{"formula": "tetragonal Sr4CaFe2O6S2", "sg": "#115", "xc": "ML-r2SCAN meta-GGA", "widest phonon gap [cm-1]": 14}
{"formula": "Ga2RuO3(O2)2", "sg": "C2/m", "xc": "ML-r2SCAN meta-GGA", "widest phonon gap [cm-1]": 147}